| Compound | Symmetry | Case | Functional | Remark | Result |
|---|---|---|---|---|---|
| HgGaGd4SbS10 | Aea2 | - | ML-r2SCAN and r2SCAN+rVV10 | - | electronic permittivity 7.15 |
| Mn6AlSiPtAu2 | Pm-3 | (100) surface | ML-r2SCAN | - | surface energy 1.43 J/m² |
| NdOF | P4/nmm | - | ML-r2SCAN | without LO-TO splitting | highest zone-center phonon frequency 498 cm⁻¹ |
| RuSc3 | Immm | - | ML-r2SCAN | - | shear modulus 44.3 GPa |
| AuPd16Bi4ScY2 | P3m1 | - | ML-r2SCAN | - | bulk modulus 127 GPa |
| Mn2LaRaO6 | P4/mmm | - | ML-r2SCAN+U | - | formation energy -2.71 eV per atom |
| Sn4Eu2KO10F | P2_1/c | - | ML-HSE06 | - | estimated band gap 0.39 eV |
| junction between Ga0.5625Al0.4375N and In0.3125Al0.1875Ga0.5N, (0001) orientation, at the in-plane lattice constant of GaN | - | - | ML-HSE06 + SOC | this method failed a lab check | hole barrier from the first layer into the second -0.50 eV |
| silicon monoarsenide | Fd-3m | - | ML-HSE06 | - | electronic permittivity 8.6 |
| NiFeP6 | Pna2_1 | - | ML-r2SCAN | - | hole mass 0.85 m_e |
| Cr3Au on top of a-HfO2 | - | - | ML-r2SCAN | a learned potential made the glass; this method failed a lab check | effective work function 4.08 eV |
| Y3Cu3Ge4Bi13B3 | Pmmn | - | ML-r2SCAN+rVV10 | - | estimated band gap 0.00 eV |
| Cu2Tl2S3 | Pnma | - | ML-r2SCAN+rVV10 | - | bulk modulus 40.0 GPa |
| RhNb | Fm-3m | - | ML-r2SCAN | - | plasma frequency 6.97 eV |
| crystalline Rh3Tl on amorphous ZrO2 with 2 O/nm² between them | - | - | ML-r2SCAN | a learned potential made the glass; this method failed a lab check | effective work function 5.05 eV |
| RuAl(110) on V-ended V3Si(001) (A15 structure) | - | - | ML-r2SCAN+rVV10 | this method failed a lab check | work of separation 4.46 J/m² |